full-Heusler FeCo2Si, (110) face / an ML model of the study of adsorption in HSE06 (starting from r2SCAN's structures) / CO adsorption energy (HSE06): -1.84 eV
amorphous AlBO3 on Ge / ML-r2SCAN with hybrid band edges (remark: a learned potential made the glass; this method failed a lab check) / Ec(AlBO3) - Ec(Ge): 3.94 eV
a-Y0.7Si0.3Te1.65/GaN interface / ML-r2SCAN with hybrid band edges (remark: a learned potential made the glass; this method failed a lab check) / Ec(Y0.7Si0.3Te1.65) - Ec(GaN): 1.06 eV
Au9Pd3ZnAl3Ca3 (P-6m2, #187), (20-21) face / ML-r²SCAN / work function Φ: 4.07 eV
melt-quenched amorphous SiYLaOx (Si:Y:La = 45:29:26) / an ML model of a learned potential / density: 4.39 g/cm^3
melt-quenched amorphous Zr–Nb–Sb–S (28 at.% Zr, 22 at.% Nb, 33 at.% Sb and 17 at.% S) / ML-r2SCAN+rVV10 (remark: a learned potential made the glass) / formation energy E_f: -0.61 eV/atom
melt-quenched amorphous Ga–As–Sb–Te (15 at.% Ga, 6 at.% As, 40 at.% Sb and 39 at.% Te) / ML-r2SCAN+rVV10 (remark: a learned potential made the glass) / formation energy E_f: -0.05 eV/atom
CuPd(110)/Al-terminated 312 MAX-structured Ti3AlC2(0001) interface / ML-r2SCAN+rVV10 (remark: this method failed a lab check) / work of separation (WoS): 3.88 J/m^2
ordered Sn0.5Ge0.5 (F-43m, #216), (110) face / an ML model of the study of adsorption in HSE06 (starting from r2SCAN's structures) / CO adsorption energy (HSE06): -0.45 eV
La2Al6MoPd (Cmmm), (010) surface / an ML model of the study of adsorption in HSE06+D4 (starting from r2SCAN's structures) / HSE06+D4 adsorption energy of oxygen: -2.17 eV
AgMoO6As (Pnma, #62), chlorine atom occupying an oxygen lattice site (ClO) / ML-r2SCAN with HSE06 band edges (remark: further charges may be stable) / trap level Et − Ev (1+/0): 2.10 eV
V4HfO12 (R-3, #148) / ML-r²SCAN (remark: without LO-TO splitting) / top zone-centre optical mode: 1064 cm⁻¹